ML-r2SCAN predicts that Mg2O5RuSr in P-1 has a maximum on-site magnetic moment of 1.1 μB. ML-r2SCAN+rVV10 predicts that MgMn2NbRbSe5 in I4/mmm has a maximum on-site magnetic moment of 4 μB.